Estimates for ideal, clean interfaces

{"formula": "rutile ruthenium dioxide (110)/tetragonal Hf5Te4 (110) stack", "xc": "ML-predicted r²SCAN+rVV10", "work of separation [J/m²]": 2.45}
{"formula": "Cr(110) on LiYF4(112) (scheelite structure)", "xc": "ML-predicted r²SCAN+rVV10", "remark": "this method failed a lab check: a work of adhesion's change between two substrates", "work of separation [J/m²]": 0.83}
{"formula": "antiperovskite Ti3AlN (110)/tetragonal Ba2Nb5O9 (001) stack", "xc": "ML-predicted r²SCAN+rVV10", "work of separation [J/m²]": 3.16}
{"formula": "cubic cobalt aluminide (100)/cation-ordered rock-salt lithium orthoniobate (100) stack", "xc": "ML-predicted r²SCAN+rVV10", "remark": "this method failed a lab check: work of separation", "work of separation [J/m²]": 1.76}
{"formula": "orthorhombic K2PtS2 (011)/rhombohedral bismuth selenide (0001) stack", "xc": "ML-predicted r²SCAN+rVV10", "work of separation [J/m²]": 0.34}
{"formula": "fcc gold (111)/CsCl-type YbIn (100) stack", "xc": "ML-predicted r²SCAN+rVV10", "work of separation [J/m²]": 2.74}
{"formula": "body-centered tetragonal indium (001)/hexagonal zinc oxide (0001)B stack", "xc": "ML-predicted r²SCAN+rVV10", "remark": "this method failed a lab check: work of separation", "work of separation [J/m²]": 1.54}
{"formula": "hexagonal LiPd (10-11)/cubic gallium phosphide (110) stack", "xc": "ML-predicted r²SCAN+rVV10", "remark": "this method failed a lab check: work of separation", "work of separation [J/m²]": 1.74}
{"formula": "P6322 Ni3N(11-21) on Pm-3m CoAl(110)", "xc": "ML-predicted r²SCAN+rVV10", "work of separation [J/m²]": 3.84}
{"formula": "orthorhombic perovskite-structured lanthanum gallate (100) covered by strontium (001)", "xc": "ML-predicted r²SCAN+rVV10", "remark": "this method failed a lab check: a work of adhesion's change between two substrates", "work of separation [J/m²]": 1.57}
{"formula": "monoclinic tantalum trisulfide (10-1)/tetragonal dicobalt boride (101) stack", "xc": "ML-predicted r²SCAN+rVV10", "work of separation [J/m²]": 1.51}
{"formula": "rhombohedral LiPb (10-11)/rhombohedral alumina (01-12) stack", "xc": "ML-predicted r²SCAN+rVV10", "remark": "this method failed a lab check: work of separation", "work of separation [J/m²]": 1.59}
{"formula": "Ta-ended ε-Fe2N-structured ditantalum nitride (0001) covered by yttrium (0001)", "xc": "ML-predicted r²SCAN+rVV10", "remark": "this method has passed no lab check, and failed one on pairs that react", "work of separation [J/m²]": 3.6}
{"formula": "hexagonal zirconium (0001)/tetragonal Hf3Si2 (110) stack", "xc": "ML-predicted r²SCAN+rVV10", "work of separation [J/m²]": 3.94}
{"formula": "cubic copper(I) iodide (110)/cubic Ca3BiN (110) stack", "xc": "ML-predicted r²SCAN+rVV10", "work of separation [J/m²]": 0.59}
{"formula": "rhombohedral Pt2Te3 (0001)/tetragonal hafnium oxide (100) stack", "xc": "ML-predicted r²SCAN+rVV10", "remark": "this method failed a lab check: work of separation", "work of separation [J/m²]": 0.55}
{"formula": "cubic sodium bromide (100)/cubic calcium sulfide (100) stack", "xc": "ML-predicted r²SCAN+rVV10", "work of separation [J/m²]": 0.74}
{"formula": "hexagonal beryllium (0001)/cubic magnesium germanide (110) stack", "xc": "ML-predicted r²SCAN+rVV10", "remark": "this method failed a lab check: work of separation", "work of separation [J/m²]": 1.6}
{"formula": "cubic scandium monoselenide (100)/tetragonal CoPt (001) stack", "xc": "ML-predicted r²SCAN+rVV10", "work of separation [J/m²]": 2.6}
{"formula": "cubic Ir3Ge7 (100)/bcc lithium (110) stack", "xc": "ML-predicted r²SCAN+rVV10", "work of separation [J/m²]": 2.23}
{"formula": "Hf(0001) on Ti-ended CaTiO3(010) (orthorhombic perovskite structure)", "xc": "ML-predicted r²SCAN+rVV10", "remark": "this method failed a lab check: a work of adhesion's change between two substrates", "work of separation [J/m²]": 2.83}
{"formula": "Cmcm NbB(001) on Fm-3m ScSb(100)", "xc": "ML-predicted r²SCAN+rVV10", "work of separation [J/m²]": 2.32}
{"formula": "cubic lutetium monosulfide (100)/orthorhombic GeAsSe (001) stack", "xc": "ML-predicted r²SCAN+rVV10", "remark": "this method failed a lab check: work of separation", "work of separation [J/m²]": 0.85}
{"formula": "orthorhombic CaAg (111)/cubic carbon (110) stack", "xc": "ML-predicted r²SCAN+rVV10", "remark": "this method failed a lab check: work of separation", "work of separation [J/m²]": 2.17}
{"formula": "Pm-3m NdHg(111) on P42/mnm Ti2N(210)", "xc": "ML-predicted r²SCAN+rVV10", "work of separation [J/m²]": 2.52}
{"formula": "cubic CoGa (110)/β′-NbRu (111) stack", "xc": "ML-predicted r²SCAN+rVV10", "work of separation [J/m²]": 4.14}
{"formula": "Pm-3n Mo3Ge(110) on P42/nmc HfO2(100)", "xc": "ML-predicted r²SCAN+rVV10", "remark": "this method failed a lab check: work of separation", "work of separation [J/m²]": 2.17}
{"formula": "zircon-structured yttrium phosphate (100) covered by palladium (001)", "xc": "ML-predicted r²SCAN+rVV10", "remark": "this method failed a lab check: a work of adhesion's change between two substrates", "work of separation [J/m²]": 0.92}
{"formula": "B2 PrMg (100)/hexagonal YCu5 (10-10) stack", "xc": "ML-predicted r²SCAN+rVV10", "work of separation [J/m²]": 2.31}
{"formula": "I4/mmm MoSi2(110) on P-3m1 La2O3(01-11)", "xc": "ML-predicted r²SCAN+rVV10", "remark": "this method failed a lab check: work of separation", "work of separation [J/m²]": 1.25}
{"formula": "I4/mmm Pt2Si(100) on P43212 Cu2S(101)", "xc": "ML-predicted r²SCAN+rVV10", "remark": "this method failed a lab check: work of separation", "work of separation [J/m²]": 1.82}
{"formula": "antifluorite lithium oxide (111)/tetragonal zinc fluoride (101) stack", "xc": "ML-predicted r²SCAN+rVV10", "work of separation [J/m²]": 0.64}